ML estimates for known or invented materials (not calculations):

- LuAs2Tm [#63], (001) slab: ML-r²SCAN surface formation energy 0.88 J/m^2
- Dy2GeS [I41/amd], (105) surface: ML-r2SCAN+rVV10 surface formation energy 1.14 J/m^2
- Cs2NbTe3 [#63], (041) slab: ML-r2SCAN+rVV10 surface formation energy 0.23 J/m^2
- Na8Sr4Yb10Sn3O9 [#119], (100) slab: ML-r²SCAN surface formation energy 0.57 J/m^2
- ZrTa6Ti5Ga2C8 [#12], (131) slab: ML-r²SCAN surface formation energy 2.16 J/m^2
- Cu4Sn3Te5 [#146], (11-23) slab: ML-r2SCAN+rVV10 surface formation energy 0.42 J/m^2
- Y2Mn3Ge5 [Ibam], (010) surface: ML-r²SCAN surface formation energy 0.98 J/m^2
- Ti6C4Sb3 [#187], (11-22) slab: ML-r²SCAN surface formation energy 1.22 J/m^2
- Ba5Ag4Zn [#123], (001) slab: ML-r²SCAN surface formation energy 0.50 J/m^2
- CsUO3F [P21/m], (301) surface: ML-r²SCAN surface formation energy 0.28 J/m^2
- HgIn2Te4 [P212121], (101) surface: ML-r2SCAN+rVV10 surface formation energy 0.39 J/m^2
- ordered Mg0.75Zn0.25 [#194], (10-10) slab: ML-r²SCAN surface formation energy 0.73 J/m^2
- NaLaTe2 [#123], (100) slab: ML-r²SCAN surface formation energy 0.40 J/m^2
- Ca12Mg12Pt5Rh5 [#1], (001) slab: ML-r²SCAN surface formation energy 0.80 J/m^2
- LiCaPbInSe4 [Imma], (001) surface: ML-r²SCAN surface formation energy 0.30 J/m^2
- Ca2SrSb2 [#14], (11-1) slab: ML-r2SCAN+rVV10 surface formation energy 0.65 J/m^2
- TlYHf2O6 [#160], (11-20) slab: ML-r²SCAN surface formation energy 1.19 J/m^2
- LaCuMg7Zn7Te8Se8 [#8], (11-2) slab: ML-r2SCAN+rVV10 surface formation energy 0.51 J/m^2
- SrPt6Au6 [#71], (114) slab: ML-PBEsol surface formation energy 1.34 J/m^2
- La4PtPTe2 [P2/m], (010) surface: ML-r2SCAN+rVV10 surface formation energy 0.86 J/m^2
- Cr5PdTi4 [#83], (210) slab: ML-r²SCAN surface formation energy 2.21 J/m^2
- ZnAl2Te3Se [Aem2], (111) surface: ML-r2SCAN+rVV10 surface formation energy 0.54 J/m^2
- ZnCo4S8 [#216], (100) slab: ML-r²SCAN surface formation energy 0.51 J/m^2
- Tl2TeCl4 [#139], (101) slab: ML-r²SCAN surface formation energy 0.07 J/m^2
- (CO2)(SeO2F2) [#35], (203) slab: ML-r2SCAN+rVV10 surface formation energy 0.14 J/m^2
- Zr2TcBi3 [#194], (21-30) slab: ML-r²SCAN surface formation energy 0.60 J/m^2
- Hf3Mg2TcBi5N [#123], (100) slab: ML-PBEsol surface formation energy 0.46 J/m^2
- Ca9InBi2 [#123], (113) slab: ML-r²SCAN surface formation energy 0.60 J/m^2
- MnSi3P5 [#1], (20-1) slab: ML-r2SCAN+rVV10 surface formation energy 1.28 J/m^2
- Gd2SbSe5 [#2], (100) slab: ML-r²SCAN surface formation energy 0.30 J/m^2
- Ba2ScSbO6 [#14], (101) slab: ML-r²SCAN surface formation energy 1.30 J/m^2
- LiCdTaS4 [I-4], (112) surface: ML-r2SCAN+rVV10 surface formation energy 0.46 J/m^2